Estimates, from a fitted model

For each compound: ML-estimated volume per atom V₀ [Å^3]; ML-estimated volume modulus [gigapascals]; ML-estimated Debye temperature [K]
Ta5TlSe8 (tantalum thallium selenide) 21.7 79 190
Cs3B17H2O28 12.14 33 388
Li2Zn2O3 10.29 100 518
P2_1/c NiKB4O6F3 11.02 60 518
PbFeHfBr6Cl2 29.7 16 134
Cc Ti6K2GeO15 12.73 120 529
CuBi2Ge4O12 13.66 62 336
CeGaP 22.4 75 296
Nb6Cs2VCl18 24.0 26 204
CoH10C4Se2Cl2 12.34 13 231
CoSc2S4 20.0 80 373
Tl2Mo6S6 (thallium molybdenum sulfide) (P6_3/m) 20.6 45 214
Na0.9Mn0.1Cu0.3Al0.2Co0.5O2 10.77 120 499
P2_12_12_1 CuSbPtSe3 22.3 51 201
C2/c AlI3Br6 37.1 8 104
yttrium pentaphosphide (YP5) 20.0 65 410
Pr2.4Dy0.6AlC (praseodymium dysprosium aluminum carbide) 24.9 67 268
AlHfAu2 intermetallic (Fm-3m) 17.06 160 162
NiMgAs2O7 11.44 100 494
Cd4TeSe2S 28.4 52 181
Ca4H6C6N9Cl3O 12.55 39 376
Al2BaTe2O10 13.59 80 409
VNdSe2O8 13.59 61 352
Mg2Hg2OF6 12.52 90 290